Estimated by a model fitted to DFT

When a single Ga atom replacing Si in the first coordination shell of the Pt-on-C substitution in zinc-blende SiC is calculated with surrogate HSE06, the binding energy for Ga_Si(-1) + Pt_C(+1) → Ga_Si–Pt_C(0) is 1.18 eV.

We ran estimated HSE06 on the Li_Al-V_Al complex in α-Al2O3 and found that its binding energy at E_F = the valence band's top is 0.19 eV.

We ran ML-estimated HSE06 on Sn on Zr's site next to a vacancy of O in monoclinic ZrO2 (remark: shallow levels aren't counted) and found that its 0/-2 thermodynamic level (from VBM) is 4.61 eV.

When the Zn-on-Si substitution adjacent to S substituting for O in α-quartz SiO2 is calculated with surrogate HSE06, the binding energy (positive if they attract) (S_O(+2) + Zn_Si(+1) → S_O–Zn_Si(+3)) is 6.44 eV.

We ran ML-predicted HSE06 on a nearest-neighbor pair of a Cr atom at an interstitial site and Ta replacing a Hf atom in monoclinic HfO2 (space group P21/c) and found that its complex binding energy, Ta_Hf(+1) + Cr_i(+3) → Ta_Hf–Cr_i(+4) is -0.59 eV.

We ran ML-estimated HSE06 on Pd on Si's site next to interstitial C in diamond cubic Si (space group Fd-3m) and found that its binding energy with pair and constituents neutral is 1.6 eV.

When vacancy-mediated Si diffusion in Ga2O3 (space group C2/m) (β-phase, on O's site, paired with a vacancy of O, charge -2) is calculated with ML-HSE06, the long-range migration barrier is 3.79 eV.

When a Ni_i interstitial paired with a nickel interstitial in alpha-GaN is calculated with ML-predicted HSE06 (remark: shallow levels aren't counted), the transition level for +2/+1 relative to the VBM is 1.32 eV.